Surrogate-model predictions

bcc potassium(100) grown on rhombohedral La4Ti3O12(10-14)
functional: estimated r2SCAN+rVV10
remark: this method failed a lab check: work of separation
work of separation: 0.7 J/m²

orthorhombic Ca3GeO(110) grown on trigonal erbium oxyselenide (0001)
functional: estimated r2SCAN+rVV10
work of separation: 1.37 J/m²

Fm-3m Co2MnSn(100) on P4/mmm TiAl(001)
functional: estimated r2SCAN+rVV10
work of separation: 5.53 J/m²

cubic lanthanum dihydride (111) grown on hexagonal ruthenium(0001)
functional: estimated r2SCAN+rVV10
work of separation: 2.97 J/m²

hexagonal tungsten mononitride (10-10) grown on defect chalcopyrite zinc aluminum selenide (100)
functional: estimated r2SCAN+rVV10
remark: this method failed a lab check: work of separation
work of separation: 0.26 J/m²

anti-ThCr2Si2-type Gd2BiO2(001) grown on cubic LuMg(111)
functional: estimated r2SCAN+rVV10
work of separation: 2.59 J/m²

P-31c Ti3O(10-10) on P4/nmm SnO(001)
functional: estimated r2SCAN+rVV10
remark: this method failed a lab check: work of separation
work of separation: 1.23 J/m²

cubic iridium(100) grown on antifluorite potassium telluride (111)
functional: estimated r2SCAN+rVV10
remark: this method failed a lab check: work of separation
work of separation: 1.33 J/m²

P63/mmc Hf3Al3C5(0001) on Aem2 Bi2TeO5(100)
functional: estimated r2SCAN+rVV10
remark: this method failed a lab check: work of separation
work of separation: 1.91 J/m²

hexagonal cadmium sulfide (0001)A grown on zinc-blende beryllium telluride (111)B
functional: estimated r2SCAN+rVV10
work of separation: 1.36 J/m²

orthorhombic dicobalt silicide (001) grown on rhombohedral antimony(0001)
functional: estimated r2SCAN+rVV10
work of separation: 1.79 J/m²

C15 MgCu2(110) grown on orthorhombic YGe(010)
functional: estimated r2SCAN+rVV10
work of separation: 2.45 J/m²